Estimates for ideal, clean interfaces

We ran ML-estimated r2SCAN+rVV10 on Fd-3m YNi2(110) on a Pnma Ca2SiO4(010) substrate (remark: this method failed a lab check: work of separation) and found that its work of separation is 1.53 J/m². We ran ML-estimated r2SCAN+rVV10 on Fd-3m LaMg2(110) on I-42d ZnSnSb2(110) (remark: this method failed a lab check: work of separation) and found that its work of separation is 1.94 J/m². When R-3m Ti5Al2C3(0001) on a Pm-3m ErMg(100) substrate is calculated with ML-estimated r2SCAN+rVV10, the work of separation is 2.97 J/m². When F-43m AlP(110) on a Pa-3 SrN2O6(110) substrate is calculated with ML-estimated r2SCAN+rVV10, the work of separation is 0.58 J/m². When R-3 CaSnF6(01-12) on an I-42d AgGaTe2(101) substrate is calculated with ML-estimated r2SCAN+rVV10, the work of separation is 0.29 J/m². When P4/mbm Hf3Ge2(100) on P42/mnm ZnF2(101) is calculated with ML-estimated r2SCAN+rVV10 (remark: this method failed a lab check: work of separation), the work of separation is 2.27 J/m². We ran ML-estimated r2SCAN+rVV10 on R-3m MgCN2(01-12) on a C2/c BiVO4(11-1) substrate and found that its work of separation is 0.49 J/m². When I4/mmm Ba2SnO4(001) on a P-3m1 SrMg2Bi2(0001) substrate is calculated with ML-estimated r2SCAN+rVV10, the work of separation is 1.05 J/m². We ran ML-estimated r2SCAN+rVV10 on P63/mmc Zn(0001) on an I4/mcm W2B(001) substrate and found that its work of separation is 3.49 J/m². We ran ML-estimated r2SCAN+rVV10 on F-43m NbRuSb(110) on F-43m GaP(110) and found that its work of separation is 1.72 J/m². When P42/mnm MoO2(101) on an I4/mcm TiSb2(110) substrate is calculated with ML-estimated r2SCAN+rVV10, the work of separation is 2.12 J/m². When R-3 BaSnF6(01-12) on a P3121 GeO2(10-11) substrate is calculated with ML-estimated r2SCAN+rVV10, the work of separation is 1.09 J/m². We ran ML-estimated r2SCAN+rVV10 on P-6m2 ZrTe(10-11) on a R-3m NaHoS2(0001) substrate (remark: this method failed a lab check: work of separation) and found that its work of separation is 1.03 J/m². We ran ML-estimated r2SCAN+rVV10 on Pnma Ni2Ge(001) on a P63/mmc Ru(10-10) substrate and found that its work of separation is 4.34 J/m². We ran ML-estimated r2SCAN+rVV10 on R-3c Al2O3(0001) on Fm-3m PbF2(111) and found that its work of separation is 1.31 J/m². When P6222 NbSi2(0001) on a Pm-3m LaMg(111) substrate is calculated with ML-estimated r2SCAN+rVV10, the work of separation is 2.43 J/m².